Predictions of a model fitted to DFT for materials that may not exist (not first-principles results):

According to ML-HSE06, NdAlGe2O7 [No. 14] has an optical dielectric constant of 3.29.

According to ML-r²SCAN, a neutral Y vacancy in Y2Ga4AlSi3 [P-4m2] (Y-rich) has an E_form of 2.24 eV.

At the ML-r²SCAN level, a neutral vacancy on the Pt sublattice in V3PtC [No. 221] (Pt-rich) shows an E_form of 4.15 eV.

According to ML-r²SCAN, LaY2Fe8Ni4B6F3 [No. 10] has a ΔEf of -0.84 eV atom⁻¹.